Estimates for ideal, clean interfaces

- Nb₂O₅(100) on top of GaPO₄(101̄0): ML-estimated r2SCAN+rVV10 work of separation W_sep 1.02 J m⁻²
- RuP₂(101) on top of PdSe₂(001): ML-estimated r2SCAN+rVV10 work of separation W_sep 1.22 J m⁻²
- Ta₂Se(001) on top of zinc-blende BN(110): ML-estimated r2SCAN+rVV10 (remark: this method failed a lab check: work of separation) work of separation W_sep 0.43 J m⁻²
- HoS(100) on top of YB₂(112̄0): ML-estimated r2SCAN+rVV10 work of separation W_sep 1.81 J m⁻²
- Te(101̄0) on top of Ca₂Nb₂O₇(110): ML-estimated r2SCAN+rVV10 work of separation W_sep 0.25 J m⁻²
- I41md NbAs(103) on Pm-3n Nb3Sn(110): ML-estimated r2SCAN+rVV10 work of separation W_sep 3.61 J m⁻²
- TaC(100) on top of Ag₂SiS₃(001): ML-estimated r2SCAN+rVV10 (remark: this method failed a lab check: work of separation) work of separation W_sep 0.75 J m⁻²
- P42/mnm RuO2(100) on F-43m BeTe(110): ML-estimated r2SCAN+rVV10 (remark: this method failed a lab check: work of separation) work of separation W_sep 1.63 J m⁻²
- Fm-3m Cu(111) on R3m NiS(11-20): ML-estimated r2SCAN+rVV10 work of separation W_sep 2.14 J m⁻²
- Pm-3m NdHg(100) on F-43m GaSb(100): ML-estimated r2SCAN+rVV10 (remark: this method failed a lab check: work of separation) work of separation W_sep 2.54 J m⁻²
- Pm-3m PaIr3(111) on Pm-3m BaSnO3(100): ML-estimated r2SCAN+rVV10 (remark: this method failed a lab check: work of separation) work of separation W_sep 2.63 J m⁻²
- TaB(010) on top of RbTmS₂(101̄1): ML-estimated r2SCAN+rVV10 (remark: this method failed a lab check: work of separation) work of separation W_sep 1.52 J m⁻²
- Pnma CoB(210) on Pnma GdScO3(001): ML-estimated r2SCAN+rVV10 (remark: this method failed a lab check: work of separation) work of separation W_sep 1.83 J m⁻²
- P42/mnm IrO2(100) on Fm-3m NbN(100): ML-estimated r2SCAN+rVV10 work of separation W_sep 3.78 J m⁻²
- Im-3m Cr(100) on P63/mmc AuSn(0001): ML-estimated r2SCAN+rVV10 work of separation W_sep 3.01 J m⁻²
- rock-salt NbN(100) on top of RuSb₂(110): ML-estimated r2SCAN+rVV10 (remark: this method failed a lab check: work of separation) work of separation W_sep 1.15 J m⁻²
- TbZn(110) on top of MgB₂(101̄1): ML-estimated r2SCAN+rVV10 work of separation W_sep 2.35 J m⁻²
- Ti₂AlN(101̄0) on top of CoPt(001): ML-estimated r2SCAN+rVV10 work of separation W_sep 3.13 J m⁻²
- C2/c Ta6S(001) on P-3m1 PtTe2(0001): ML-estimated r2SCAN+rVV10 work of separation W_sep 2.55 J m⁻²
- Nb₃Pt(110) on top of ZrTe(101̄0): ML-estimated r2SCAN+rVV10 work of separation W_sep 2.14 J m⁻²
- NbIr(100) on top of MgF₂(100): ML-estimated r2SCAN+rVV10 (remark: this method failed a lab check: work of separation) work of separation W_sep 0.75 J m⁻²
- OsSb₂(110) on top of trigonal Si₃N₄(101̄0): ML-estimated r2SCAN+rVV10 work of separation W_sep 1.34 J m⁻²
- LaRh₂(100) on top of Mg(101̄0): ML-estimated r2SCAN+rVV10 work of separation W_sep 2.45 J m⁻²
- P4/mbm Hf3Ge2(100) on P42/mnm RuIn3(001): ML-estimated r2SCAN+rVV10 (remark: this method failed a lab check: work of separation) work of separation W_sep 2.81 J m⁻²